| Formula | Method | Remark | Young's modulus of elasticity [GPa] |
|---|---|---|---|
| amorphous Ge83Al13Ca4 oxide | ML-r2SCAN+rVV10 | a learned potential made the glass | 52 |